formula, theory, remark, φBn [eV]
1L-MoSSe (Se side down) on a RhTe2 electrode, ML-r2SCAN+rVV10 with HSE06 band edges, this method failed a lab check, 1.19
1L-ZrNCl on a NbS2 electrode, ML-r2SCAN+rVV10 with HSE06 band edges, this method failed a lab check, 1.65
1L-ZrS3 on a Pb(100) electrode, ML-r2SCAN+rVV10 with HSE06 band edges, this method failed a lab check, 0.08
1L-ZrS2 on an Ir(111) electrode, ML-r2SCAN+rVV10 with HSE06 band edges, this method failed a lab check, 0.67
monolayer WSi2N4 on TiS2, ML-r2SCAN+rVV10 with HSE06 band edges, this method failed a lab check, 2.38
1L-WSi2N4 on a NbC(100) electrode, ML-r2SCAN+rVV10 with HSE06 band edges, this method failed a lab check, 0.48
1L-SnO on a CoSi2(110) electrode, ML-r2SCAN+rVV10 with HSE06 band edges, this method failed a lab check, 1.59
1L-PbI2 on a Ni(100) electrode, ML-r2SCAN+rVV10 with HSE06 band edges, this method failed a lab check, 1.00
monolayer ZrNCl on Zn(0001), ML-r2SCAN+rVV10 with HSE06 band edges, this method failed a lab check, 0.20
monolayer GaTe on Ru(10-11), ML-r2SCAN+rVV10 with HSE06 band edges, this method failed a lab check, 0.79
monolayer PdSe2 on Ti3C2Cl2, ML-r2SCAN+rVV10 with HSE06 band edges, this method failed a lab check, 0.92
monolayer α-In2Se3 (octahedral In down) on Bi(01-12), ML-r2SCAN+rVV10 with HSE06 band edges, this method failed a lab check, -0.43
1L-GaS on a ZrSiS electrode, ML-r2SCAN+rVV10 with HSE06 band edges, this method failed a lab check, 1.28
1L-HfS2 on a Sn(100) electrode, ML-r2SCAN+rVV10 with HSE06 band edges, this method failed a lab check, 0.28
1L-WS2 on a Ru(11-20) electrode, ML-r2SCAN+rVV10 with HSE06 band edges, this method failed a lab check, 0.93
1L-ZrSe2 on a ZrC(100) electrode, ML-r2SCAN+rVV10 with HSE06 band edges, this method failed a lab check, 0.20
1L-ZrS2 on a Ga(010) electrode, ML-r2SCAN+rVV10 with HSE06 band edges, this method failed a lab check, 0.37
monolayer Bi2Se3 on Zn(0001), ML-r2SCAN+rVV10 with HSE06 band edges, this method failed a lab check, -0.78
1L-PbI2 on a HfN(100) electrode, ML-r2SCAN+rVV10 with HSE06 band edges, this method failed a lab check, 0.51
1L-h-BN on a HfTe2 electrode, ML-r2SCAN+rVV10 with HSE06 band edges, this method failed a lab check, 3.75
monolayer MoSe2 on Bi(0001), ML-r2SCAN+rVV10 with HSE06 band edges, this method failed a lab check, 0.30
monolayer SnS2 on Pt(100), ML-r2SCAN+rVV10 with HSE06 band edges, this method failed a lab check, 0.40
monolayer WSe2 on Au(111), ML-r2SCAN+rVV10 with HSE06 band edges, this method failed a lab check, 0.93